Properties predicted by machine learning for known or invented materials (not first-principles results)

When amorphous TiO₂-doped SiO₂ (13 mol% TiO₂) is calculated with an ML model of a learned potential, the mass density (ρ) is 2.3 g/cm^3.
We ran an ML model of a learned potential on amorphous As78Sb22 and found that its mass density (ρ) is 5.1 g/cm^3.
When amorphous Si0.51Mg0.49OxNy (N/(N+O) = 0.39) is calculated with an ML model of a learned potential, the mass density (ρ) is 2.8 g/cm^3.
When amorphous Al39Sc37Si24 oxide is calculated with an ML model of a learned potential, the mass density (ρ) is 3.1 g/cm^3.
When amorphous Si0.52Mg0.4Y0.08OxNy (N/(N+O) = 0.06) is calculated with an ML model of a learned potential, the mass density (ρ) is 2.9 g/cm^3.
We ran an ML model of a learned potential on amorphous Si0.85La0.15OxNy (N/(N+O) = 0.2) and found that its mass density (ρ) is 3.1 g/cm^3.
We ran an ML model of a learned potential on amorphous Si82Y14Al4 oxide and found that its mass density (ρ) is 2.6 g/cm^3.
We ran an ML model of a learned potential on amorphous Sr0.51Si0.34Al0.15O1.415 and found that its mass density (ρ) is 3.6 g/cm^3.
We ran an ML model of a learned potential on amorphous As48Ge21Se25Te6 and found that its mass density (ρ) is 4.6 g/cm^3.
We ran an ML model of a learned potential on amorphous Si0.72Al0.28O1.86 and found that its mass density (ρ) is 2.3 g/cm^3.
When amorphous La₂O₃-doped SiO₂ (4.7 mol% La₂O₃) is calculated with an ML model of a learned potential, the mass density (ρ) is 2.5 g/cm^3.
We ran an ML model of a learned potential on amorphous Si0.64Al0.36OxNy (N/(N+O) = 0.26) and found that its mass density (ρ) is 2.7 g/cm^3.
When amorphous As25Ge13S62 is calculated with an ML model of a learned potential, the mass density (ρ) is 2.8 g/cm^3.
We ran an ML model of a learned potential on amorphous Si0.65Ta0.35OxNy (N/(N+O) = 0.24) and found that its mass density (ρ) is 4.3 g/cm^3.
We ran an ML model of a learned potential on amorphous Ge7Se65Si28 and found that its mass density (ρ) is 3.2 g/cm^3.
When amorphous Ge43Sb8Se40Si5Te4 is calculated with an ML model of a learned potential, the mass density (ρ) is 4.7 g/cm^3.
We ran an ML model of a learned potential on amorphous As27Sb7Se66 and found that its mass density (ρ) is 4.4 g/cm^3.
When amorphous Ge39Sb23Se6Si32 is calculated with an ML model of a learned potential, the mass density (ρ) is 4.7 g/cm^3.
We ran an ML model of a learned potential on amorphous Si0.82Ta0.18O2.09 and found that its mass density (ρ) is 3.1 g/cm^3.
When amorphous S49Se51 is calculated with an ML model of a learned potential, the mass density (ρ) is 3.2 g/cm^3.
When amorphous As15Ga17Se50Si18 is calculated with an ML model of a learned potential, the mass density (ρ) is 4.0 g/cm^3.
When amorphous As21Se46Si3Te30 is calculated with an ML model of a learned potential, the mass density (ρ) is 4.7 g/cm^3.
When amorphous Ta50Se50 oxynitride with 5% N is calculated with an ML model of a learned potential, the mass density (ρ) is 5.2 g/cm^3.
We ran an ML model of a learned potential on amorphous Ga14S66Sb13Te7 and found that its mass density (ρ) is 3.5 g/cm^3.
When amorphous As17Ga9Te74 is calculated with an ML model of a learned potential, the mass density (ρ) is 5.5 g/cm^3.
We ran an ML model of a learned potential on amorphous As5S74Sb4Se9Si8 and found that its mass density (ρ) is 2.4 g/cm^3.
We ran an ML model of a learned potential on amorphous Ga41Sb11Se16Te32 and found that its mass density (ρ) is 5.1 g/cm^3.
When amorphous Ga0.68Sc0.28Al0.04O1.5 is calculated with an ML model of a learned potential, the mass density (ρ) is 4.1 g/cm^3.
When amorphous Al0.41Ta0.33Si0.26O1.96 is calculated with an ML model of a learned potential, the mass density (ρ) is 4.3 g/cm^3.
When amorphous As15Ge9Se44Te32 is calculated with an ML model of a learned potential, the mass density (ρ) is 4.7 g/cm^3.
We ran an ML model of a learned potential on amorphous Ga27Sb39Se34 and found that its mass density (ρ) is 5.3 g/cm^3.
We ran an ML model of a learned potential on amorphous As8Ge24Se68 and found that its mass density (ρ) is 3.9 g/cm^3.